{"compound": "Ta2MnRu", "space_group": "P4/mmm", "method": "ML-r²SCAN", "interband ε2 (0.5 eV)": 33.8}